Ce2Hf5Zr3Ni10Se12S18 (P-42_1m, no. 113) by ML-HSE06 -> predicted band gap 0.94 eV
bismuth protactinium sulfide BiPa2S6 (P-3, no. 147) by ML-HSE06 -> predicted band gap 0.67 eV
cadmium gold aluminum sulfide Cd2AuAlS4 (I-42m, no. 121) by ML-HSE06 -> predicted band gap 1.84 eV
Sr4Ru2O9 (P21/c) by ML-HSE06 -> predicted band gap 2.58 eV
barium silver arsenide BaAg2As2 (P4/nmm, no. 129) by ML-HSE06 -> predicted band gap 0.00 eV
CrGe3S6 (P6_322, no. 182) by ML-HSE06 -> predicted band gap 1.13 eV
silver cobalt scandium oxide AgCo2Sc3O6 (Cmcm, no. 63) by ML-HSE06 -> predicted band gap 2.38 eV
GeSbTe2Br (R-3m, no. 166) by ML-HSE06 -> predicted band gap 0.85 eV
calcium yttrium niobium oxide Ca2YNbO6 (P2_1/c, no. 14) by ML-HSE06 -> predicted band gap 5.02 eV
strontium vanadium oxide SrV6O8 (Fm-3m, no. 225) by ML-HSE06 -> predicted band gap 0.80 eV
triclinic MoO3·H2O by ML-HSE06 -> predicted band gap 4.61 eV
CsRb3Sr2Cd2I12 (P2_1/c, no. 14) by ML-HSE06 -> predicted band gap 3.75 eV
lanthanum bismuth titanium sulfide La2Bi2Ti3S12 (Aea2, no. 41) by ML-HSE06 -> predicted band gap 1.48 eV
ZrNSe2 (Pmn2_1, no. 31) by ML-HSE06 -> predicted band gap 0.55 eV
CsSbTe (R-3m, no. 166) by ML-HSE06 with spin-orbit coupling -> predicted band gap 0.72 eV
K15CuAl16O32 (R-3m) by ML-HSE06 -> predicted band gap 3.82 eV
Ni2AlO2N (Cmc21) by ML-HSE06+D3 -> predicted band gap 2.75 eV
TlNi2GeO3(AsO4) (R-3, no. 148) by ML-HSE06 -> predicted band gap 4.26 eV
C18H18Br2O (P-1, no. 2) by ML-HSE06 -> predicted band gap 4.04 eV
gadolinium zinc oxide Gd2Zn2O5 (P2/m, no. 10) by ML-HSE06 -> predicted band gap 3.56 eV
sodium dizirconium tris(phosphate) (R-3c, no. 167) by ML-HSE06 -> predicted band gap 6.34 eV
Lu6Sb3AsP2 (C2/m, no. 12) by ML-HSE06 -> predicted band gap 0.00 eV
silver lithium calcium bromide AgLiCaBr4 (Pnma, no. 62) by ML-HSE06 -> predicted band gap 4.54 eV
Pb4Ir4O13 (F-43m) by ML-HSE06 -> predicted band gap 0.00 eV